Estimates, from a fitted model

Columns: ML-estimated formation enthalpy [eV/atom]; ML-estimated highest phonon frequency [cm⁻¹]
TeF6 | -2.07 734
Co2La5O12 | -2.94 689
Pnma Rh2EuS4 | -1.05 376
LaCu3Se4 | -0.83 213
CsEr2Ag2.94Cu0.06Te5 | -0.97 172
Rb3ErV2O8 | -2.74 931
AlF4 | -3.28 678
R-3m Al13Li7 | -0.12 384
Pb6MgHf3F26 | -3.12 570
Sn2Hf5 | -0.45 198
InGe6N9 | -0.18 917
ZnAs2Se4 | -0.32 282
I4/mmm HgH | 0.18 1030
ZnTaLi2F9 | -3.16 675
P21/m HfO3 | -2.90 1003
V5TmO14 | -2.59 1049
CO13 | 0.07 2148
Co2Mg0.1MnSn0.9 | -0.17 278
Sc11Ge10 | -0.92 272
Mo1.32Pt0.68 | -0.20 276
Sn2Cr6RbSe3Br17 | -1.00 294
Ca5Ge2N6 | -0.95 759
GeTiIr2 | -0.68 242
Sn3V | -0.07 237